Estimates for ideal, clean interfaces

{"compound": "film of cubic RhSi(110) on orthorhombic CoGe2(201)", "method": "surrogate r2SCAN+rVV10", "work of separation W_sep [J m⁻²]": 2.56}
{"compound": "film of trigonal Te(10-10) on trigonal SrMg2N2(10-11)", "method": "surrogate r2SCAN+rVV10", "work of separation W_sep [J m⁻²]": 0.6}
{"compound": "film of hexagonal Ti(10-10) on cubic BaSe(100)", "method": "surrogate r2SCAN+rVV10", "remark": "this method failed a lab check: work of separation", "work of separation W_sep [J m⁻²]": 1.57}
{"compound": "film of orthorhombic Cu2SnTe3(010) on ferroelectric orthorhombic ZrO2(100)", "method": "surrogate r2SCAN+rVV10", "remark": "this method failed a lab check: work of separation", "work of separation W_sep [J m⁻²]": 0.31}
{"compound": "film of monoclinic Cu2SnS3(010) on rhombohedral SrCN2(01-12)", "method": "surrogate r2SCAN+rVV10", "work of separation W_sep [J m⁻²]": 1.01}
{"compound": "film of orthorhombic LaRh(010) on orthorhombic PtGe(001)", "method": "surrogate r2SCAN+rVV10", "work of separation W_sep [J m⁻²]": 2.49}
{"compound": "film of monoclinic Ni3Sn4(100) on α-CdP2(010)", "method": "surrogate r2SCAN+rVV10", "remark": "this method failed a lab check: work of separation", "work of separation W_sep [J m⁻²]": 1.42}
{"compound": "film of monoclinic TaS3(10-1) on orthorhombic Nb3B4(101)", "method": "surrogate r2SCAN+rVV10", "work of separation W_sep [J m⁻²]": 1.99}
{"compound": "film of TaN(11-20) (P-62m) on InSe(0001) (P6_3/mmc)", "method": "surrogate r2SCAN+rVV10", "remark": "this method failed a lab check: work of separation", "work of separation W_sep [J m⁻²]": 0.26}
{"compound": "La(111) on a TaN-terminated ε-TaN-type TaN(11−21) substrate", "method": "surrogate r2SCAN+rVV10", "remark": "this method has passed no lab check, and failed one on pairs that react", "work of separation W_sep [J m⁻²]": 2.78}
{"compound": "film of corundum-type Mg4Nb2O9(0001) on orthorhombic YAlO3(110)", "method": "surrogate r2SCAN+rVV10", "work of separation W_sep [J m⁻²]": 1.96}
{"compound": "film of tetragonal CdSnAs2(101) on cubic NbRuSb(110)", "method": "surrogate r2SCAN+rVV10", "work of separation W_sep [J m⁻²]": 1.81}